Estimates for ideal, clean interfaces

[ML-predicted r²SCAN+rVV10] Fd-3m YPt2(100) on P21/m ZrSe3(001) (remark: this method failed a lab check: work of separation): work of separation per unit area = 1.49 J/m²
[ML-predicted r²SCAN+rVV10] Pm-3m ThRh3(110) on I4/mcm Nb5Ge3(110): work of separation per unit area = 4.82 J/m²
[ML-predicted r²SCAN+rVV10] Im-3m Mo(110) on Pnnm RuSb2(010) (remark: this method failed a lab check: work of separation): work of separation per unit area = 2.96 J/m²
[ML-predicted r²SCAN+rVV10] AcH₂(110)/orthorhombic CsPbBr₃(010) junction (remark: this method failed a lab check: work of separation): work of separation per unit area = 1.3 J/m²
[ML-predicted r²SCAN+rVV10] Fm-3m ScSe(100) on P-31c Ti6O(10-10): work of separation per unit area = 1.84 J/m²
[ML-predicted r²SCAN+rVV10] PbTe(100)/Cu₃NbS₄(110) junction: work of separation per unit area = 0.6 J/m²
[ML-predicted r²SCAN+rVV10] WB(112)/Pd₁₆S₇(110) junction: work of separation per unit area = 3.13 J/m²
[ML-predicted r²SCAN+rVV10] Li(100)/NdGa₂(10-12) junction: work of separation per unit area = 1.77 J/m²
[ML-predicted r²SCAN+rVV10] PdTe(0001)/ThNi₂(10-10) junction: work of separation per unit area = 3.6 J/m²
[ML-predicted r²SCAN+rVV10] tetragonal MoO₂(101)/La₄Ti₃O₁₂(0001) junction (remark: this method failed a lab check: work of separation): work of separation per unit area = 1.3 J/m²
[ML-predicted r²SCAN+rVV10] Fe(110)/ZrMo₂(100) junction: work of separation per unit area = 4.16 J/m²
[ML-predicted r²SCAN+rVV10] IrO₂(101)/K₂HgO₂(110) junction (remark: this method failed a lab check: work of separation): work of separation per unit area = 1.39 J/m²
[ML-predicted r²SCAN+rVV10] RhTe(10-10)/perovskite CaSnO₃(100) junction (remark: this method failed a lab check: work of separation): work of separation per unit area = 0.56 J/m²
[ML-predicted r²SCAN+rVV10] C2/m TaSb2(10-1) on F-43m BeS(110) (remark: this method failed a lab check: work of separation): work of separation per unit area = 0.24 J/m²
[ML-predicted r²SCAN+rVV10] LaOCl(001)/NdB₃O₆(10-1) junction: work of separation per unit area = 0.39 J/m²
[ML-predicted r²SCAN+rVV10] Lu(0001)/LaPd₃(100) junction: work of separation per unit area = 4.34 J/m²